Approximate values from a learned model for known or invented materials (not first-principles results):

compound, space group, case, method, close anti-site pair energy [eV]
Ag2VO2(PO4), P-1, "P and V on each other's sites, charge: 0", ML-r²SCAN, 1.82
AsTe2, P21, "As and Te on each other's sites, charge: 0", ML-r²SCAN+rVV10, 0.26
cuprokalininite (CuCr2S4), -, "(Cr_Cu + Cu_Cr) defect complex, charge: 0", ML-r²SCAN, 1.85
ZrBe12, "I4/mmm, tetragonal", "(Be_Zr + Zr_Be) defect complex, charge: 0", ML-r²SCAN, 4.92
Rh2Be3Si3, "P2_1/c, monoclinic", "(Be_Si + Si_Be) defect complex, charge: 0", ML-r²SCAN, 0.29
Ni7MoSi8, "P-1, triclinic", "(Ni_Mo + Mo_Ni) defect complex, charge: 0", ML-r²SCAN, 1.12
MnAg7, "Fm-3m, cubic", "(Ag_Mn + Mn_Ag) defect complex, charge: 0", ML-r²SCAN, -0.13
ordered MgIn2Sn1.5Ge0.5P6Pb, "P-1, triclinic", "(Mg_P + P_Mg) defect complex, charge: 0", ML-r²SCAN, 1.72
Cs2GeTe4, Pnma, "Cs and Ge on each other's sites, charge: 0", ML-r²SCAN+rVV10, 2.86
CaCu3Ni4O12, "R3m, rhombohedral", "(Ni_Cu + Cu_Ni) defect complex, charge: 0", ML-r²SCAN+U, 0.14
MnAlHg2Se2O3, "Ima2, orthorhombic", "(Al_Mn + Mn_Al) defect complex, charge: 0", ML-r²SCAN+U, 0.75
MoSi2, P6222, "Si and Mo on each other's sites, charge: 0", ML-r²SCAN, 5.10